* Cd0.25Mg0.75S0.875Se0.125/Ge on GaAs(001): ML-HSE06 + SOC (remark: this method failed a lab check) valence-band edge of Cd0.25Mg0.75S0.875Se0.125 above that of Ge -2.4 eV
* In0.625Al0.375P/Ge0.9375Sn0.0625 heterojunction, pseudomorphic on InP(110): ML-HSE06 + SOC (remark: this method failed a lab check) valence-band edge of In0.625Al0.375P above that of Ge0.9375Sn0.0625 -1.2 eV
* In0.25Ga0.75As/In0.9375Ga0.0625P on InP(001): ML-HSE06 + SOC (remark: this method failed a lab check) valence-band edge of In0.25Ga0.75As above that of In0.9375Ga0.0625P 0.5 eV
* InAs/In0.1875Ga0.8125As0.875P0.125 heterojunction, pseudomorphic on InP(001): ML-HSE06 + SOC (remark: this method failed a lab check) valence-band edge of InAs above that of In0.1875Ga0.8125As0.875P0.125 0.1 eV
* In0.125Al0.8125Ga0.0625Sb/In0.5625Ga0.4375As0.625Sb0.375 heterojunction, pseudomorphic on InP(001): ML-HSE06 + SOC (remark: this method failed a lab check) valence-band edge of In0.125Al0.8125Ga0.0625Sb above that of In0.5625Ga0.4375As0.625Sb0.375 0.1 eV
* In0.25Ga0.75As0.9375P0.0625/MgS on Hg0.1875Mg0.8125S(001): ML-HSE06 + SOC (remark: this method failed a lab check) valence-band edge of In0.25Ga0.75As0.9375P0.0625 above that of MgS 2.4 eV
* InAs0.25P0.75/AlAs0.75Sb0.25 heterojunction, pseudomorphic on InP(001): ML-HSE06 + SOC (remark: this method failed a lab check) valence-band edge of InAs0.25P0.75 above that of AlAs0.75Sb0.25 -0.1 eV
* In0.8125Ga0.1875P/AlSb heterojunction, pseudomorphic on In0.375Al0.625As(001): ML-HSE06 + SOC (remark: this method failed a lab check) valence-band edge of In0.8125Ga0.1875P above that of AlSb -1.0 eV
* InP/In0.125Al0.875As0.5625Sb0.4375 on InP(001): ML-HSE06 + SOC (remark: this method failed a lab check) valence-band edge of InP above that of In0.125Al0.875As0.5625Sb0.4375 -0.5 eV
* GaSb/GaP heterojunction, pseudomorphic on GaAs0.6875Sb0.3125(001): ML-HSE06 + SOC (remark: this method failed a lab check) valence-band edge of GaSb above that of GaP 1.0 eV
* Si/In0.125Ga0.875As0.125Sb0.875 heterojunction, pseudomorphic on Ge(110): ML-HSE06 + SOC (remark: this method failed a lab check) valence-band edge of Si above that of In0.125Ga0.875As0.125Sb0.875 -1.1 eV
* ZnS0.4375Te0.5625/GaAs on In0.875Al0.125P(001): ML-HSE06 + SOC (remark: this method failed a lab check) valence-band edge of ZnS0.4375Te0.5625 above that of GaAs -0.5 eV
* In0.25Ga0.75As/In0.4375Al0.5625As0.8125P0.1875 on InAs0.375P0.625(001): ML-HSE06 + SOC (remark: this method failed a lab check) valence-band edge of In0.25Ga0.75As above that of In0.4375Al0.5625As0.8125P0.1875 0.4 eV
* GaN/Mg0.125Zn0.875O heterojunction, pseudomorphic on Al0.375Ga0.625N(10−10): ML-HSE06 + SOC (remark: this method failed a lab check) valence-band edge of GaN above that of Mg0.125Zn0.875O 0.0 eV
* Al0.9375Ga0.0625As/MgS0.5Se0.5 heterojunction, pseudomorphic on GaAs0.75P0.25(001): ML-HSE06 + SOC (remark: this method failed a lab check) valence-band edge of Al0.9375Ga0.0625As above that of MgS0.5Se0.5 1.7 eV
* Si0.25Ge0.625Sn0.125/In0.3125Al0.5625Ga0.125Sb on Ge(001): ML-HSE06 + SOC (remark: this method failed a lab check) valence-band edge of Si0.25Ge0.625Sn0.125 above that of In0.3125Al0.5625Ga0.125Sb -0.4 eV
* Zn0.25Mg0.75S0.75Se0.25/GaP0.8125Sb0.1875 on GaAs(001): ML-HSE06 + SOC (remark: this method failed a lab check) valence-band edge of Zn0.25Mg0.75S0.75Se0.25 above that of GaP0.8125Sb0.1875 -2.0 eV
* Si0.34375Ge0.65625/Si0.875Sn0.125 heterojunction, pseudomorphic on Si(001): ML-HSE06 + SOC (remark: this method failed a lab check) valence-band edge of Si0.34375Ge0.65625 above that of Si0.875Sn0.125 0.2 eV
* In0.1875Al0.8125Sb/AlSb heterojunction, pseudomorphic on CdTe(110): ML-HSE06 + SOC (remark: this method failed a lab check) valence-band edge of In0.1875Al0.8125Sb above that of AlSb 0.0 eV
* In0.0625Al0.9375As0.0625P0.9375/AlAs heterojunction, pseudomorphic on AlP(001): ML-HSE06 + SOC (remark: this method failed a lab check) valence-band edge of In0.0625Al0.9375As0.0625P0.9375 above that of AlAs -0.6 eV
* In0.0625Al0.3125Ga0.625P/In0.4375Ga0.5625As0.875P0.125 heterojunction, pseudomorphic on GaAs(001): ML-HSE06 + SOC (remark: this method failed a lab check) valence-band edge of In0.0625Al0.3125Ga0.625P above that of In0.4375Ga0.5625As0.875P0.125 -0.6 eV
* InP/In0.125Al0.875As0.8125P0.1875 heterojunction, pseudomorphic on InP(001): ML-HSE06 + SOC (remark: this method failed a lab check) valence-band edge of InP above that of In0.125Al0.875As0.8125P0.1875 -0.1 eV
* Cd0.25Mg0.75S0.4375Se0.5625/Hg0.25Mg0.75Se heterojunction, pseudomorphic on InP(001): ML-HSE06 + SOC (remark: this method failed a lab check) valence-band edge of Cd0.25Mg0.75S0.4375Se0.5625 above that of Hg0.25Mg0.75Se -0.5 eV
* GaAs0.5625Sb0.4375/Hg0.0625Cd0.9375S0.25Se0.75 heterojunction, pseudomorphic on InAs0.25P0.75(110): ML-HSE06 + SOC (remark: this method failed a lab check) valence-band edge of GaAs0.5625Sb0.4375 above that of Hg0.0625Cd0.9375S0.25Se0.75 1.2 eV